compound	symmetry	functional	effective mass of holes in the a–b plane [mₑ]
NiCa2NpO6	R3	ML-r2SCAN meta-GGA	25.5
Rb3Y3NpS8 (rubidium yttrium neptunium sulfide)	R-3m, rhombohedral	ML-r2SCAN meta-GGA	6.1
Ba2SBr2	R3m, rhombohedral	ML-r2SCAN+rVV10	4.1
ZrNi3O2F6	P-3m1, trigonal	ML-r2SCAN+rVV10	3.3
ScAlRh2F12 (scandium aluminum rhodium fluoride)	R32, rhombohedral	ML-r2SCAN+U	13.8
Tl4HgBr6 (thallium mercury bromide)	P4/mnc, tetragonal	ML-r2SCAN+rVV10	1.07
Cs2SiTeO6	R-3, rhombohedral	ML-r2SCAN meta-GGA	6.3
CdHg3I4Cl4	P3m1	ML-r2SCAN+rVV10	1.18
AgZn2GaSe4	I-42m	ML-r2SCAN meta-GGA	0.76
Th2N2S	P-3m1	ML-r2SCAN meta-GGA	0.78
PtRb2Br2I4	I4/mmm, tetragonal	ML-r2SCAN+rVV10	1.11
Sr8As5Cl	I-4, tetragonal	ML-r2SCAN+rVV10	0.70
YGaO3	P63cm	ML-r2SCAN+U	4.8
Ba4Ru3TaO12	R-3m	ML-r2SCAN meta-GGA	4.2
KSmPo2	R-3m	ML-r2SCAN+rVV10	0.311
K3Ge2Br7	I4/mmm, tetragonal	ML-r2SCAN+rVV10	0.096
Ti4Np3Ba4As2O26	P-31c, trigonal	ML-r2SCAN meta-GGA	23.8
ThZnH6 (thorium zinc hydride)	R-3m, rhombohedral	ML-r2SCAN meta-GGA	0.52
YMg3P3 (yttrium magnesium phosphide)	P63/m, hexagonal	ML-r2SCAN meta-GGA	1.84
WCs2I2Br4	I4/mmm, tetragonal	ML-r2SCAN+U+rVV10	2.32
Sr3ScTa3N8 (strontium scandium tantalum nitride)	R-3m, rhombohedral	ML-r2SCAN meta-GGA	0.44
Cs3La2I9 (cesium lanthanum iodide)	P63/mmc, hexagonal	ML-r2SCAN+rVV10	1.53
Bi2Mg10Ba6Te10S3	P4/mmm, tetragonal	ML-r2SCAN+rVV10	0.41
Rb3LiBr4 (rubidium lithium bromide)	R-3c, rhombohedral	ML-r2SCAN+rVV10	5.7